Estimates, from a fitted model

For each compound: ML-estimated Debye temperature θ_D [K]; ML-estimated ΔH_f [eV/atom]; ML-estimated bulk modulus [gigapascals]; ML-estimated thermal conductivity λ [W/mK]; ML-estimated volume per atom [Å³]
LaPdRh$_{2}$ | 250, -0.61, 140, 28.2, 18.06
SmCdZn | 240, -0.41, 61, 15.0, 23.1
Mg$_{0.4}$Ca$_{0.6}$ | 300, -0.11, 25, 55, 34.2
Mo$_{3}$Sb | 370, -0.05, 210, 20.1, 16.59
CrZrNbCoRu | 350, -0.28, 200, 10.1, 15.23
Ta$_{5}$As$_{3}$ | 300, -0.50, 190, 5.01, 17.12
Ta2Sb (Pmma) | 240, -0.20, 130, 8.3, 19.29
Ni$_{0.18}$Au$_{0.82}$ | 190, 0.02, 170, 108, 15.81
Ce$_{3}$GeO$_{5}$ | 370, -3.31, 120, 2.32, 15.71
Nd$_{3}$Sb | 190, -0.72, 48, 6.4, 30.4
Li$_{2}$BiH$_{2}$Cl$_{5}$O | 200, -1.37, 22, 0.57, 18.84
Ti$_{2}$RuPtO$_{3}$ | 400, -2.06, 210, 4.45, 11.98
GdIn2Co | 230, -0.42, 76, 12.2, 20.9
CeZnNi$_{4}$ | 330, -0.39, 140, 2.83, 13.93
Ca$_{2}$ZrTe$_{2}$Pd$_{2}$S$_{6}$ | 230, -1.21, 46, 1.24, 22.8
Co$_{3}$Al$_{2}$Ge$_{6}$O$_{18}$ | 520, -2.08, 140, 3.57, 11.37